Machine-learning estimates, not calculations

[surrogate r2SCAN+rVV10] PtAl(111)/Ca(111) stack: W_sep = 3.18 J/m²
[surrogate r2SCAN+rVV10] Nb3Se4(10-10)/LaNbO4(110) stack (remark: this method failed a lab check: work of separation): W_sep = 1.25 J/m²
[surrogate r2SCAN+rVV10] Y(0001) on Sc2Si2O7(110) (thortveitite structure) (remark: this method failed a lab check: a work of adhesion's change between two substrates): W_sep = 1.6 J/m²
[surrogate r2SCAN+rVV10] Pt2Te3(0001)/Nb3Ge(110) stack: W_sep = 2.26 J/m²
[surrogate r2SCAN+rVV10] P42/mnm TaO2(110) on C2/m TaSb2(20-1): W_sep = 0.97 J/m²
[surrogate r2SCAN+rVV10] Fm-3m Fe3Al(110) on Fd-3m ZnGa2O4(110) (remark: this method failed a lab check: work of separation): W_sep = 2.5 J/m²
[surrogate r2SCAN+rVV10] Ir(111)/LaB6(111) interface (remark: this method has passed no lab check, and failed one on pairs that react): W_sep = 3.33 J/m²
[surrogate r2SCAN+rVV10] CdBr2(0001) [4H polytype]/rhombohedral MoS2(0001) stack: W_sep = 0.23 J/m²